# Machine-learning estimates for possibly hypothetical materials (not first-principles results)

magnesium manganese aluminum oxide MgMnAlO₄ (Imma, No. 74) by ML-r2SCAN with spin–orbit coupling -> r2SCAN-calculated gap including spin-orbit effects 1.16 eV
NaCe₂Tl₃P₄Se₆S₉ (C2/m, No. 12) by ML-r2SCAN with spin–orbit coupling -> r2SCAN-calculated gap including spin-orbit effects 0.83 eV
K3Sc3PdS8 (R-3m) by ML-r2SCAN with spin–orbit coupling -> r2SCAN-calculated gap including spin-orbit effects 0.76 eV
Sr3MoN4 (P1) by ML-r2SCAN with spin–orbit coupling -> r2SCAN-calculated gap including spin-orbit effects 2.31 eV
rubidium cerium oxide Rb₈CeO₆ (R3̄, No. 148) by ML-r2SCAN with spin–orbit coupling -> r2SCAN-calculated gap including spin-orbit effects 1.31 eV
lithium gallium molybdenum oxide LiGaMo₂O₈ (P2/c, No. 13) by ML-r2SCAN with spin–orbit coupling -> r2SCAN-calculated gap including spin-orbit effects 2.99 eV
KBrCl6 (C2/m) by ML-r2SCAN with spin–orbit coupling -> r2SCAN-calculated gap including spin-orbit effects 2.33 eV
Ca₂Ge₃Se₈ (C2/m, No. 12) by ML-r2SCAN with spin–orbit coupling -> r2SCAN-calculated gap including spin-orbit effects 0.56 eV
lithium silver fluoride LiAgF₆ (P3̄1c, No. 163) by ML-r2SCAN with spin–orbit coupling -> r2SCAN-calculated gap including spin-orbit effects 1.91 eV
Ni₉H₇LiO₇ (Cmm2, No. 35) by ML-r2SCAN with spin–orbit coupling -> r2SCAN-calculated gap including spin-orbit effects 0.68 eV
calcium tantalum indium oxide Ca₂TaInO₆ (R3̄, No. 148) by ML-r2SCAN with spin–orbit coupling -> r2SCAN-calculated gap including spin-orbit effects 4.66 eV
calcium cadmium gold fluoride Ca₇CdAu₈F₄₀ (P2₁/c, No. 14) by ML-r2SCAN with spin–orbit coupling -> r2SCAN-calculated gap including spin-orbit effects 2.63 eV
barium magnesium lead sulfide Ba₈Mg₅Pb₁₂S₂₅ (P1̄, No. 2) by ML-r2SCAN with spin–orbit coupling -> r2SCAN-calculated gap including spin-orbit effects 1.46 eV
C12H10ClPa3O4 (P-1) by ML-r2SCAN with spin–orbit coupling -> r2SCAN-calculated gap including spin-orbit effects 1.23 eV
strontium gold sulfide SrAu₂S₂ (I4₁/amd, No. 141) by ML-r2SCAN with spin–orbit coupling -> r2SCAN-calculated gap including spin-orbit effects 1.73 eV
LiTeO₂Cl (P2₁/m, No. 11) by ML-r2SCAN with spin–orbit coupling -> r2SCAN-calculated gap including spin-orbit effects 3.30 eV
zirconium nickel oxide Zr₂Ni₂O₇ (Fd3̄m, No. 227) by ML-r2SCAN with spin–orbit coupling -> r2SCAN-calculated gap including spin-orbit effects 0.32 eV
Li₂Ca(SeO₃)₂ (R3̄m, No. 166) by ML-r2SCAN with spin–orbit coupling -> r2SCAN-calculated gap including spin-orbit effects 4.82 eV
CaAg₃PCO₇ (P2₁, No. 4) by ML-r2SCAN with spin–orbit coupling -> r2SCAN-calculated gap including spin-orbit effects 1.53 eV
strontium titanium zirconium nitride Sr₂TiZrN₄ (Cc, No. 9) by ML-r2SCAN with spin–orbit coupling -> r2SCAN-calculated gap including spin-orbit effects 1.70 eV
barium sodium gallium fluoride BaNaGaF₆ (Imm2, No. 44) by ML-r2SCAN with spin–orbit coupling -> r2SCAN-calculated gap including spin-orbit effects 7.18 eV
potassium sodium cerium oxide K₃NaCe₂O₆ (C2/m, No. 12) by ML-r2SCAN with spin–orbit coupling -> r2SCAN-calculated gap including spin-orbit effects 2.65 eV
sodium cerium oxide Na₈CeO₆ (R3̄, No. 148) by ML-r2SCAN with spin–orbit coupling -> r2SCAN-calculated gap including spin-orbit effects 2.55 eV
KMgTiSe₅S (R3̄m, No. 166) by ML-r2SCAN with spin–orbit coupling -> r2SCAN-calculated gap including spin-orbit effects 0.50 eV
calcium silver bismuth fluoride CaAgBiF₆ (P4₂nm, No. 102) by ML-r2SCAN with spin–orbit coupling -> r2SCAN-calculated gap including spin-orbit effects 3.18 eV
KLiZnH4 (P63) by ML-r2SCAN with spin–orbit coupling -> r2SCAN-calculated gap including spin-orbit effects 4.91 eV
barium magnesium germanide BaMgGe (Pnma, No. 62) by ML-r2SCAN with spin–orbit coupling -> r2SCAN-calculated gap including spin-orbit effects 0.15 eV
Fr3Cr2H9 (P63/mmc) by ML-r2SCAN with spin–orbit coupling -> r2SCAN-calculated gap including spin-orbit effects 3.16 eV
sodium lanthanum yttrium telluride Na₂LaYTe₄ (P2/m, No. 10) by ML-r2SCAN with spin–orbit coupling -> r2SCAN-calculated gap including spin-orbit effects 1.37 eV
H₅C₁₃SO₉ (P1̄, No. 2) by ML-r2SCAN with spin–orbit coupling -> r2SCAN-calculated gap including spin-orbit effects 2.02 eV
C₁₂H₂₁ClO₃Si₂ (P1̄, No. 2) by ML-r2SCAN with spin–orbit coupling -> r2SCAN-calculated gap including spin-orbit effects 4.39 eV
barium gadolinium tin oxide BaGd₂SnO₆ (C2/c, No. 15) by ML-r2SCAN with spin–orbit coupling -> r2SCAN-calculated gap including spin-orbit effects 3.56 eV